Values estimated by a neural network for possibly hypothetical materials (not calculations)

[ML-r²SCAN+U+rVV10] CsRb7La7TmO16 (C2/c): E_f = -2.88 eV per atom
[ML-r²SCAN+U] orthorhombic Hf2TiO6 (P212121): E_f = -3.67 eV per atom
[ML-r2SCAN meta-GGA] trigonal Zr2Al6ZnNi2Rh3 (P-3): E_f = -0.74 eV per atom
[ML-r²SCAN+rVV10] monoclinic SiSmO3 (C2/c): E_f = -3.37 eV per atom